formula; functional; shortest nearest-neighbor distance across the interface [Å]
BaNb7O9 (001) on an In2Ge2O7 (010) substrate; ML-r2SCAN+rVV10; 2.14
TeO2 (110) on a SrBi2Ta2O9 (110) substrate; ML-r2SCAN+rVV10; 2.09
P4/nmm LiOH(001) on R-3m Bi3Se4(0001); ML-r2SCAN+rVV10; 2.72
Cu2GeS3 (010) on a Gd2O3 (110) substrate; ML-r2SCAN+rVV10; 1.79
Be2C (111) on a TiS3 (001) substrate; ML-r2SCAN+rVV10; 2.30
Im-3m Cs(110) on I4/mmm K2HgO2(001); ML-r2SCAN+rVV10; 2.96
Fd-3m ZnGa2O4(110) on Fm-3m NaCl(100); ML-r2SCAN+rVV10; 2.26
SrF2 (111) on an InF3 (0001) substrate; ML-r2SCAN+rVV10; 2.08
SrCuAs (0001) on a tetragonal ZrO2 (001) substrate; ML-r2SCAN+rVV10; 2.50
Pd (111) on a CsF (110) substrate; ML-r2SCAN+rVV10; 2.37
SrCl2 (111) on an AgSbF6 (100) substrate; ML-r2SCAN+rVV10; 2.48
Sb2Te3 (0001) on a VS4 (11-1) substrate; ML-r2SCAN+rVV10; 3.43
Fm-3m HfN(100) on P-4m2 InGaAs2(001) [zincblende (100)]; ML-r2SCAN+rVV10; 2.52
P213 RuSi(110) on R-3c AlF3(10-14), fit 2; ML-r2SCAN+rVV10; 1.78
CaPdF6 (11-20) on a PrOBr (001) substrate; ML-r2SCAN+rVV10; 2.67
cubic CsPbBr3 (100) on a CaZn2As2 (0001) substrate; ML-r2SCAN+rVV10; 2.61